To the reader: each result here is what a machine-learned model estimates the named functional would give, not a calculation or measurement. Some random noise has been added.

Turning to the K(110)/anti-CdI2-type Ta2C(01-11) interface with H at a coverage of 2.67 ML (remark: not checked against measurements), the ML-r2SCAN separation energy per unit area (after relaxation, impurity kept on the side that minimizes the energy) amounts to 1.2 J/m2.
With the ML-r2SCAN functional, the interface segregation energy (referenced to the dopant inside the semiconductor, negative if the best interface site attracts it) for the Al-on-Si substitution at the buried interface of LaCu2-covered Si(111) (remark: an idealized interface) works out to -0.72 eV.
Estimated binding energy (neutral pair relative to its separate neutral parts, positive if bound) for the nearest-neighbour configuration of substitutional Bi on the Ga site and the H_N substitutional defect in GaN (ML-HSE06): 3.86 eV.
For Co(0001) deposited over 1.3e15 atoms/cm² of F on tetragonal zirconia-type ZrO2(101) (remark: not checked against measurements), the film-substrate work of separation (including relaxation, with the impurity remaining on the surface where it is more stable) at the ML-r2SCAN level of theory is 1.4 J/m².
For Ru at a site normally held by Ge and N at a site normally held by Si on neighbouring sites in SiGe, ordered as zinc blende (the real alloy is random), the ML-HSE06 neutral-state binding energy is 1.7 eV.
Note on substitutional O on the As site next to one Nb atom in place of a host B atom in BAs (F-43m) (remark: all defects neutral): pair binding energy with ML-HSE06 is 3.4 eV.
In this work, the segregation energy (best interface site versus semiconductor bulk, negative values favour pile-up) for one Co atom in an interstitial position in the interfacial region of CoSi2 (fluorite type)/Ge(111) (remark: an idealized interface) at the ML-r2SCAN level is -2.5 eV.
In this work, the relaxed work of separation (cost per unit area of detaching the film, with the impurity on the more favourable face) for Nb(110) bonded to ζ-Fe2N-type Mo2C(111) with B at an areal density of 3.1 nm^-2 in between (remark: not checked against measurements) at the ML-r2SCAN level is about 4.0 J/m2.
At the ML-r2SCAN level, the interfacial dopant segregation energy for Al at a site normally held by Ge at the interface of Ge(111) with an overlayer of Hf5Si3 (remark: an idealized interface) is -1.8 eV.
We consider Au(111) on Ti-ended Ti2SC(0001) (211 MAX structure) with S at a coverage of 0.56 ML where the two meet (remark: this method has passed no lab check, and failed one on pairs that react), for which the ML-r2SCAN+rVV10 work of separation is about 0.7 J/m².
Turning to Co(0001)/LiF(001) (rock salt structure) with 7.9 atoms/nm² of Cr between film and substrate (remark: this method failed a lab check: a work of adhesion's change between two substrates), the ML-r2SCAN+rVV10 relaxed interfacial work of separation amounts to 1.04 J/m².
With ML-HSE06, the complex binding energy (sum of the two neutral formation energies minus that of the neutral pair) for germanium containing an interstitial S atom and H at an interstitial site as nearest neighbours is 0.37 eV.
When an extra Cr atom between lattice sites at the interface that Si(001) forms with Re2P (remark: an idealized interface) is treated with ML-r2SCAN, the dopant segregation energy (positive if the dopant prefers the semiconductor interior to every interface site) is -2.5 eV.
System: hafnon, HfSiO4 with substitutional Se on the O site sitting right next to a single Cl atom replacing O; functional: ML-HSE06; defect binding energy (pair and separate parts all uncharged, positive means bound): -0.4 eV.
